Surrogate-model predictions

estimated r²SCAN+rVV10 predicts that Fm3̄m Tl₂PtCl₆ (111) grown on P3̄m1 La₂O₂S (0001) has an ideal work of separation (W_sep) of 0.6 J/m2.